Estimates, from a fitted model

# ML-estimated enthalpy of formation from the elements [eV/atom]; ML-estimated highest zone-centre phonon frequency [cm^-1]; ML-estimated thermal expansion coefficient [ppm/K]
ZrO3: -2.9 970 9
Cs$_{5}$Ge$_{2}$Se$_{7}$: -1.1 300 29
Ag$_{11}$In$_{19}$: -0.07 140 25
NbMo$_{2}$: -0.04 310 5.3
GdIr (space group Pm-3m, No. 221): -0.70 160 9
Al$_{2}$Ag$_{2}$N$_{2}$O$_{7}$: -1.4 1200 16
YCoC: -0.42 770 7.2
YCu$_{3}$: -0.21 220 16
RuPd$_{3}$: 0.07 220 11
Eu2Hf2La3O19V3: -3.4 900 4.4
PdC2S2(OF)6: -1.4 1700 26
CeGeO4: -2.8 760 5.9
Li$_{3}$SeI: -1.4 330 33
CrSb$_{0.0485}$N$_{0.9215}$: -0.65 600 9
Pr2Pd2O7 (space group Fd-3m): -2.1 630 8
Ga$_{10}$H$_{8}$: 0.02 1700 21
RbS$_{3}$Cl: -0.72 510 36
KCs$_{3}$F$_{4}$: -2.9 190 33
Ta$_{2}$C$_{4}$O$_{9}$: -1.8 1700 15
LaInNi$_{4}$: -0.38 270 13
MoHg$_{5}$O$_{8}$: -0.9 800 16
KAg9O5: -0.28 540 14
In$_{2}$FeS$_{3.73}$Se$_{0.27}$: -0.69 370 10
K3Ba2AlF10: -3.7 530 26